Values estimated by a neural network for real and hypothetical materials (not calculations):

When GeB5AsH12C21 in Cm is calculated with ML-r²SCAN, the electronic contribution to the dielectric constant from r2SCAN is 4.56.
When Mg2Se8Sn3 in P-3m1 is calculated with ML-HSE, the electronic part of the relative permittivity (εel) is 7.45.
When MgO7Se2Zn in Fdd2 is calculated with ML-HSE, the electronic part of the relative permittivity (εel) is 2.93.
We ran ML-HSE on GaLiO8W2 in P2/c and found that its electronic part of the relative permittivity (εel) is 4.22.
We ran ML-r²SCAN on As3CaGeSi in R-3m and found that its electronic part of the relative permittivity (εel) is 10.8.
When B4H4Te4Zn in C2/c is calculated with ML-HSE, the electronic part of the relative permittivity (εel) is 5.47.
When Mg2CoO4 in C2/m is calculated with ML-r2SCAN+U and HSE06, the electronic part of the relative permittivity (εel) is 4.74.
When Li2Tl2MoO7 in Aea2 is calculated with ML-HSE, the electronic part of the relative permittivity (εel) is 4.30.
When BiS4V in C2 is calculated with ML-r²SCAN, the electronic contribution to the dielectric constant from r2SCAN is 9.7.
We ran ML-r²SCAN on CeHfO4 in Pnma and found that its electronic part of the relative permittivity (εel) is 6.11.
We ran ML-HSE on CrO8SbV in P2_1/c and found that its electronic part of the relative permittivity (εel) is 4.16.
When N3PSr2 in Cmc2_1 is calculated with ML-HSEsol, the electronic part of the relative permittivity (εel) is 4.40.
We ran ML-HSE06, on the structure from r2SCAN on Be4CoCuO6 in R3m and found that its electronic part of the relative permittivity (εel) is 4.08.
We ran ML-HSE on Mg6TeS5 in P-1 and found that its electronic part of the relative permittivity (εel) is 5.38.
We ran ML-r²SCAN on HfMg4TiN4O2 in Cmc21 and found that its electronic part of the relative permittivity (εel) is 5.36.
When AgBiTe2 in Pnma is calculated with ML-r²SCAN, the electronic part of the relative permittivity (εel) is 17.6.